Crystal	Symmetry	Theory	Quasi-static Q_LSPR (−ε1/ε2) at 633 nm
TaZn6	I4/mmm	ML-DFT-r2SCAN	0.01
Rh4Pd4In2Ti5Zr5	P4mm	ML-DFT-r2SCAN	0.05